ML estimates for real and hypothetical materials (not simulated directly).

Formula & Symmetry & Functional & Plasma frequency [eV] \\
\hline
AuRu$_8$Ag$_7$O$_{32}$ & No. 6 & ML-DFT-r2SCAN & 0.81 \\
Au$_{14}$Cu$_{10}$InAl$_2$ & No. 12 & ML-DFT-r2SCAN & 6.56 \\
IrHfCa & No. 129 & ML-DFT-r2SCAN & 3.22 \\
Au$_5$Rh$_2$Ca$_3$Ba$_{10}$ & No. 216 & ML-DFT-r2SCAN & 1.65 \\
IrNiGa$_2$La$_2$ & No. 119 & ML-DFT-r2SCAN & 3.21 \\
Y$_2$Fe$_4$Si$_4$AgPtRh & No. 69 & ML-DFT-r2SCAN & 2.04 \\
Au$_2$ZnAl$_8$ & No. 125 & ML-DFT-r2SCAN & 6.19 \\
NiFeMgSi$_2$ & No. 119 & ML-DFT-r2SCAN & 3.47 \\
CuYAuSi$_3$ & No. 69 & ML-DFT-r2SCAN & 2.92 \\
ZnNiLa$_2$Ge$_4$ & No. 38 & ML-DFT-r2SCAN & 3.31 \\
Sc4Ta2C5 & P2/m & ML-DFT-r2SCAN & 3.18 \\
MgLa$_5$ & No. 155 & ML-DFT-r2SCAN & 2.45 \\
Mo$_{10}$NiTc$_3$C$_6$ & No. 63 & ML-DFT-r2SCAN & 3.20 \\
Sc10Cu8Ni12As25 & P4/nmm & ML-DFT-r2SCAN & 2.75 \\
ZnCa & No. 221 & ML-DFT-r2SCAN & 6.52 \\
Y2AuGa3 & P3m1 & ML-DFT-r2SCAN & 2.18 \\